Machine-learning estimates, not calculations

* Ti6Ge5(010) (Ibam)/RuAl2(101) (Fddd): surrogate r2SCAN+rVV10 (remark: this method failed a lab check: work of separation) W_sep 3.14 J/m^2
* Ni5Ge3(110) (C2)/Pd4S(100) (P-42_1c): surrogate r2SCAN+rVV10 W_sep 3.51 J/m^2
* ZrO2(110) (Fm-3m)/NdAlO3(10-14) (R-3c): surrogate r2SCAN+rVV10 W_sep 2.15 J/m^2
* TiAlN2(110) (P4/mmm) [rock salt (100)]/ThN(100) (Fm-3m): surrogate r2SCAN+rVV10 W_sep 1.32 J/m^2
* RuAs2(001) (Pnnm)/InP(110) (F-43m): surrogate r2SCAN+rVV10 W_sep 1.45 J/m^2
* HfGeO4(112) (I4_1/a)/ZrO2(111) (Fm-3m): surrogate r2SCAN+rVV10 W_sep 2.99 J/m^2
* Pt2Ge3(100) (Pnma)/Ti5Se4(100) (I4/m): surrogate r2SCAN+rVV10 W_sep 1.2 J/m^2
* AgScSe2(0001) (P-3m1)/Pd3P2S8(0001) (P-3m1): surrogate r2SCAN+rVV10 W_sep 0.39 J/m^2
* Sb2Te3(0001) (R-3m)/InAs(111)A (F-43m): surrogate r2SCAN+rVV10 W_sep 0.37 J/m^2
* Ta5N6(0001) (P6_3/mcm)/CoPt(001) (P4/mmm): surrogate r2SCAN+rVV10 W_sep 2.91 J/m^2
* Im-3m Ra(100) on P63mc GaN(10-10): surrogate r2SCAN+rVV10 (remark: this method failed a lab check: work of separation) W_sep 1.46 J/m^2
* Pm-3m Ni3Ge(111) on Ima2 Ba2In2O5(100): surrogate r2SCAN+rVV10 (remark: this method failed a lab check: work of separation) W_sep 1.86 J/m^2
* InN(10-10) (P6_3mc)/SrHfO3(010) (Pnma): surrogate r2SCAN+rVV10 W_sep 1.67 J/m^2
* HgIn(01-12) (R-3m)/Hf3Si2(100) (P4/mbm): surrogate r2SCAN+rVV10 W_sep 2.26 J/m^2
* CoGa(110) (Pm-3m)/Ag2F(01-11) (P-3m1): surrogate r2SCAN+rVV10 W_sep 1.9 J/m^2
* Te(10-10) (P3_121)/Cu2CdSnTe4(001) (I-42m): surrogate r2SCAN+rVV10 W_sep 0.33 J/m^2
* Mo3Ga(110) (Pm-3n)/Dy(0001) (P6_3/mmc): surrogate r2SCAN+rVV10 W_sep 3.62 J/m^2
* V(110) (Im-3m)/KCl(100) (Fm-3m): surrogate r2SCAN+rVV10 (remark: this method failed a lab check: work of separation) W_sep 0.4 J/m^2
* MgB2(0001) (P6/mmm)/Al2O3(0001) (R-3c): surrogate r2SCAN+rVV10 (remark: this method failed a lab check: work of separation) W_sep 0.98 J/m^2
* V3Sb(110) (Pm-3n)/LaOF(100) (P4/nmm): surrogate r2SCAN+rVV10 (remark: this method failed a lab check: work of separation) W_sep 2.12 J/m^2
* Ir2P(111) (Fm-3m)/Zr3AlN(001) (Cmcm): surrogate r2SCAN+rVV10 W_sep 4.06 J/m^2
* HfMo2(111) (Fd-3m)/GdAlO3(110) (Pnma): surrogate r2SCAN+rVV10 (remark: this method failed a lab check: work of separation) W_sep 2.66 J/m^2
* PtCoO2(0001) (R-3m)/Cu(100) (Fm-3m): surrogate r2SCAN+rVV10 W_sep 5.11 J/m^2
* P63/mmc Ta4AlC3(0001) on P63mc CuI(10-10): surrogate r2SCAN+rVV10 (remark: this method failed a lab check: work of separation) W_sep 1.49 J/m^2